Estimated by a model fitted to DFT

Al2O3, Ta_Al-V_Al pair in the -1 charge state, corundum
functional: ML-estimated r2SCAN
rate-limiting migration barrier: 2.75 eV

diamond, Bi on C's site next to Mg on C's site
functional: ML-predicted HSE06
binding energy (positive if they attract) (Fermi level at the valence band's top): 4.22 eV

wurtzite AlN, nearest-neighbour configuration of a vacant N site and a vacant N site
functional: ML-HSE06
remark: shallow levels aren't counted
transition level above valence band (0/-1): 4.56 eV

GaN (P63mc), +4 state of interstitial Ti, wurtzite
functional: ML-HSE06
activation energy for migration: 1.8 eV